Task: estimate the ML-r2SCAN+rVV10 result for Li2Sb4Te3Se4 (P3221) (absolute temperature 300 K).
Answer: isotopically pure lattice thermal conductivity 0.9 W/mK

Q: What does ML-r2SCAN+U give for CaLaRhTiO6 (Pc) (absolute temperature 300 K)?
A: The isotopically pure lattice thermal conductivity is 4 W/mK.

Task: estimate the ML-r²SCAN result for LaOI (P4/nmm) (absolute temperature 300 K).
Answer: isotopically pure lattice thermal conductivity 5 W/mK

Q: What does ML-r2SCAN+rVV10 give for Sr8TePbS11 (C2/m) (absolute temperature 300 K)?
A: The isotopically pure lattice thermal conductivity is 1.9 W/mK.

Q: What does ML-r2SCAN+U give for Gd2Y2ClO3F5 (P4/nmm) (absolute temperature 300 K)?
A: The isotopically pure lattice thermal conductivity is 3 W/mK.

Task: estimate the ML-r²SCAN result for KGeO(AsO4) (Cmce) (absolute temperature 300 K).
Answer: isotopically pure lattice thermal conductivity 3 W/mK

Task: estimate the ML-r²SCAN result for RaLi8S4O17 (P1) (absolute temperature 300 K).
Answer: isotopically pure lattice thermal conductivity 1.5 W/mK

Task: estimate the ML-r2SCAN+rVV10 result for Au4SiS4 (Pmna) (temperature: 300).
Answer: average lattice thermal conductivity κL at 300 K without isotope scattering (Boltzmann transport equation, r2SCAN) 1.6 W/mK

Task: estimate the ML-r²SCAN result for Sr2ZnGe2O7 melilite.
Answer: average lattice thermal conductivity κL at 300 K without isotope scattering (Boltzmann transport equation, r2SCAN) 1.5 W/mK

Task: estimate the ML-r²SCAN result for HfCd3Si2O9 (Pnma) (at 300 K).
Answer: isotopically pure lattice thermal conductivity 2.4 W/mK

Task: estimate the ML-r²SCAN result for BeNbZn2GeN5 (R-3m) (absolute temperature 300 K).
Answer: isotopically pure lattice thermal conductivity 10 W/mK

Q: What does ML-r2SCAN+rVV10 give for NaCu2AcF8 (I422) (at 300 K)?
A: The isotopically pure lattice thermal conductivity is 1.7 W/mK.

Task: estimate the ML-r2SCAN+rVV10 result for GeTeS (P21/c) (at 300 K).
Answer: isotopically pure lattice thermal conductivity 1.5 W/mK

Task: estimate the ML-r²SCAN result for MgSrO2 (C2/c) (at 300 K).
Answer: isotopically pure lattice thermal conductivity 4 W/mK

Task: estimate the ML-r²SCAN result for CdGa2S4 (C2/m) (temperature: 300).
Answer: average lattice thermal conductivity κL at 300 K without isotope scattering (Boltzmann transport equation, r2SCAN) 3 W/mK

Task: estimate the ML-r²SCAN result for ordered Mg0.2Zn0.8Se (P3m1).
Answer: average lattice thermal conductivity κL at 300 K without isotope scattering (Boltzmann transport equation, r2SCAN) 13 W/mK

Task: estimate the ML-r2SCAN+U+rVV10 result for TbFeO3 (R-3) (absolute temperature 300 K).
Answer: isotopically pure lattice thermal conductivity 6 W/mK

Q: What does ML-r²SCAN give for ordered Hg0.2Mg0.8Te (R3m)?
A: The average lattice thermal conductivity κL at 300 K without isotope scattering (Boltzmann transport equation, r2SCAN) is 2.8 W/mK.

Q: What does ML-r²SCAN give for Al3C2N (P63/mmc)?
A: The average lattice thermal conductivity κL at 300 K without isotope scattering (Boltzmann transport equation, r2SCAN) is 24 W/mK.

Q: What does ML-r²SCAN give for BaY2ZnO5 (Pnma) (at 300 K)?
A: The isotopically pure lattice thermal conductivity is 4 W/mK.

Q: What does ML-r2SCAN+U give for LiNi2TeO6 (R3) (absolute temperature 300 K)?
A: The isotopically pure lattice thermal conductivity is 9 W/mK.

Q: What does ML-r²SCAN give for AlIn8Bi7O24 (R3c) (temperature: 300)?
A: The average lattice thermal conductivity κL at 300 K without isotope scattering (Boltzmann transport equation, r2SCAN) is 2.1 W/mK.

Q: What does ML-r²SCAN give for Gd2ZrO5 (P21/c) (absolute temperature 300 K)?
A: The isotopically pure lattice thermal conductivity is 1.9 W/mK.

Q: What does ML-r²SCAN give for Al2Tl3NiP3S16 (Cmc21) (absolute temperature 300 K)?
A: The isotopically pure lattice thermal conductivity is 0.4 W/mK.

Q: What does ML-r²SCAN give for C9H15NO2 (P1) (absolute temperature 300 K)?
A: The isotopically pure lattice thermal conductivity is 1.6 W/mK.

Task: estimate the ML-r²SCAN result for PbBi2Si3O9(TeO3) (P213) (temperature: 300).
Answer: average lattice thermal conductivity κL at 300 K without isotope scattering (Boltzmann transport equation, r2SCAN) 1.4 W/mK

Task: estimate the ML-r2SCAN+U result for SrGa2GeO6 (C2/c) (absolute temperature 300 K).
Answer: isotopically pure lattice thermal conductivity 2.5 W/mK

Task: estimate the ML-r2SCAN+rVV10 result for Cs2Y2ZnHgTe6 (P43) (absolute temperature 300 K).
Answer: isotopically pure lattice thermal conductivity 0.5 W/mK

Task: estimate the ML-r²SCAN result for Ba2BeMoO6 (P21/c) (absolute temperature 300 K).
Answer: isotopically pure lattice thermal conductivity 2.0 W/mK

Q: What does ML-r2SCAN+rVV10 give for Si16O31 (C2) (absolute temperature 300 K)?
A: The isotopically pure lattice thermal conductivity is 3 W/mK.

Q: What does ML-r²SCAN give for Zn(SH)2 (P212121) (absolute temperature 300 K)?
A: The isotopically pure lattice thermal conductivity is 4 W/mK.

Task: estimate the ML-r²SCAN result for Ca2ZnO3 (Cmc21) (absolute temperature 300 K).
Answer: isotopically pure lattice thermal conductivity 11 W/mK